Approximate values from a learned model for real and hypothetical materials (not first-principles results).

[ML-r2SCAN+rVV10] UTe4Br5 [No. 2]: formation energy per atom = -0.82 eV atom⁻¹
[ML-r²SCAN] Sc10BrN3Cl10 [No. 214]: formation energy per atom = -2.08 eV atom⁻¹